Estimates from a network trained on simulations for real and hypothetical materials (not simulated directly)

With ML-r2SCAN+rVV10 on a learned potential's paths, we obtain for Se diffusion via vacancies in cubic BaSe (F-43m, no. 216) (path: the easiest) a migration energy ΔEm of 0.87 eV.

With ML-r2SCAN+rVV10, we obtain for non-crystalline Sb13Ge21Si12Se54 (remark: a learned potential made the glass) a modulus of elasticity in tension of 21.3 GPa.

With ML-r2SCAN, we obtain for the rhombohedral Sc4Sb3Se(01-18) surface (R-3m, no. 166) a surface energy per unit area of 0.52 J/m2.

Calculations on a ZrTe2(0001) contact on KF(100), coincidence cell 2 with ML-r2SCAN+rVV10 with HSE06 band edges (remark: this method failed a lab check) yield an n-type SBH of 5.28 eV.

Calculations on rhombohedral ScLaO3 (R-3, no. 148) (at a temperature of 300 K) with ML-r2SCAN yield a κL (isotopically pure) of 4.1 W/(m K).

Calculations on Mg3TeO6 (P21/c) with ML-HSE06+D3 yield an E_form of -2.24 eV per atom.

Calculations on the tetragonal Ga2PtPdBa(118) surface (I-4m2, no. 119) with ML-r2SCAN yield a work function Φ of 3.15 eV.

With ML-r2SCAN, we obtain for La5Al3Cu5Ir2 (P-42m) an electron-phonon resistivity at 300 K of 117 uOhm cm.

Calculations on amorphous As52Al48 oxynitride with 26% N with ML-r2SCAN (remark: a learned potential made the glass) yield an E_form of -2.03 eV per atom.

Calculations on the rhombohedral MoS2(0001)/GeAsSe(001) interface with ML-r2SCAN+rVV10 with HSE06 band edges yield a valence band offset ΔEv (positive if lower in the substrate) of 0.42 eV.

Calculations on Pt2In3 (P-3m1) with ML-r2SCAN+rVV10 yield a bulk modulus B of 131 GPa.

Calculations on rhombohedral TaTi3Se8 (R-3m, no. 166) with ML-r2SCAN+rVV10 yield a predicted E_gap of 0.00 eV.

With ML-r2SCAN+rVV10 with HSE06 band edges, we obtain for an Ag vacancy (VAg) in tetragonal MgAg2GeTe4 (I-42m, no. 121) (under the most favorable growth conditions for the defect) (remark: further charges may be stable) a formation energy with the Fermi level at midgap of 0.15 eV.

With ML-r2SCAN, we obtain for the (211) surface of Cu2Ir3 (P-1) a surface energy per unit area of 2.12 J/m2.

With ML-r2SCAN, we obtain for ErFeNiIr2Os (P-4m2) a G of 80 GPa.

Calculations on a SrGa4(112) contact on ScNiBi(100) with ML-r2SCAN+rVV10 with HSE06 band edges (remark: this method failed a lab check) yield an n-type SBH of 0.22 eV.

With ML-r2SCAN, we obtain for tetragonal ScBi7Ag8F32 (I4/mmm, no. 139) an effective mass (holes) of 14.9 m_0.

Calculations on triclinic KP3O8 (P-1, no. 2) with ML-r2SCAN yield a predicted E_gap of 6.01 eV.

Calculations on non-crystalline Hf0.63K0.37O0.152N0.862 with ML-r2SCAN (remark: a learned potential made the glass) yield a low-frequency dielectric constant of 17.3.

With ML-r2SCAN, we obtain for a-Co67B22Zr11 (remark: a learned potential made the glass) a ρ of 7.99 g/cm3.

Calculations on scandium dissolved at low concentration in rhombohedral Sb (R-3m, no. 166) with ML-r2SCAN+rVV10 yield a solution energy relative to the elemental solute of -0.68 eV.

With ML-HSE06 + SOC, we obtain for a ZnS/ZnCdS (Zn content 62.5%) heterostructure, coherently strained to (001)-oriented GaP (remark: this method failed a lab check) a valence band offset ΔEv (positive if lower in the second layer) of -0.05 eV.

Calculations on Li on Mg's site in SrMg2N2 (P-3m1) with ML-r2SCAN with HSE06 band edges (remark: further charges may be stable) yield an ε(0/−) − Ev of 0.48 eV.

Calculations on KSb(PO4)2 (P-3) with ML-r2SCAN (remark: without LO-TO splitting) yield a highest phonon wavenumber at q = 0 (without LO–TO splitting) of 1238 cm⁻¹.